ML-r2SCAN+rVV10 predicts that chalcopyrite BeSnP₂(110) surface (from the bulk band edges) has a valence band maximum below the vacuum level of 5.4 eV.

ML-HSE06 predicts that Mn₂ZnNi₂H₂O₈(102̄) surface in P2₁/c (from the bulk band edges) has a valence band maximum below the vacuum level of 6.2 eV.

ML-HSE06 predicts that ordered Mg₀.₂₅Zn₀.₇₅NiSnO₄(100) surface in Pm (from the bulk band edges) has a valence band maximum below the vacuum level of 6.6 eV.

ML-HSE06 gives La₂MgO₃F₂(010) surface in Cccm (from the bulk band edges) a valence band maximum below the vacuum level of 6.8 eV.